To the reader: each result here is what a machine-learned model estimates the named functional would give, not a calculation or measurement. Some random noise has been added.

For a system consisting of As on the N sublattice and C substituting for B side by side in bulk hexagonal BN, the ML-HSE06 complex binding energy (sum of the two neutral formation energies minus that of the neutral pair) is 0.8 eV.
Next is Ni at an interstitial site at the interface between ErS and Si(111) (remark: an idealized interface), where ML-r2SCAN puts the segregation energy (final minus initial energy as the dopant leaves the semiconductor interior for the best interface site) at -0.67 eV.
For the impurity-modified work of separation for an overlayer of Pb(001) on LiNbO3(11-20) (lithium niobate structure) with 2.4e14 O atoms per square centimetre at the buried interface (remark: this method failed a lab check: a work of adhesion's change between two substrates), the ML-r2SCAN+rVV10 value is about 0.7 J/m².
The pair binding strength (energy by which the neutral pair lies below its separate neutral constituents) that ML-HSE06 assigns to the nearest-neighbour pair of one Cu atom in place of a host Ge atom and interstitial Sc in rutile GeO2 is 6.03 eV.
Turning to the first-neighbour pair formed by interstitial Ta and Re substituting for Ge in germanium, the ML-HSE06 binding energy (drop in energy from two distant neutral defects to one neutral pair) amounts to 2.4 eV.
This section concerns the Co(0001)/Sr-ended SrHfO3(101) (orthorhombic perovskite structure) interface with 8.3 atoms of S per square nanometre (remark: not checked against measurements), whose work of separation (relaxed separated slabs minus the joined interface, per unit area, with the impurity on its preferred side) in ML-r2SCAN is 0.4 J/m².
We report the ML-r2SCAN+rVV10 relaxed separation energy per unit area for the Mo(110)/La2O3(0001) (A-type sesquioxide structure) boundary decorated with N at a dose of 6.5e14 cm^-2 (remark: this method failed a lab check: a work of adhesion's change between two substrates) as about 1.9 J/m2.
Result for a single S interstitial and Sr occupying one Ge site on neighbouring sites in germanium, ML-HSE06 level, binding energy (energy released when two neutral defects form a neutral pair): about 1.8 eV.
For zinc-blende ZnS with the Pt_i defect sitting right next to substitutional Se on the S site, we find the ML-HSE06 defect-pair binding energy (all species neutral, positive for attraction) to be about 0.7 eV.
Q: What is the ML-HSE06 defect-defect binding energy for the nearest-neighbour configuration of the Cu_i defect and one As atom in place of a host Ga atom in GaSb (F-43m) (remark: all defects neutral)? A: about 0.4 eV.
Q: What is the ML-HSE06 binding energy (neutral pair relative to its separate neutral parts, positive if bound) for a complex of a single Mn interstitial and W on a host lattice site at nearest-neighbour separation in Ge? A: 2.5 eV.
Here the binding energy (energy released when two neutral defects form a neutral pair) for the nearest-neighbour pair of one Co atom in place of a host B atom and interstitial Nb in BN (F-43m) is given by ML-HSE06 as about 4.62 eV.
If ML-HSE06 is used for a vacancy decorated with three As and one N on adjacent substitutional sites in silicon, the resulting total association energy (energy released when the vacancy and all dopants come together, all species neutral) is 7.5 eV.
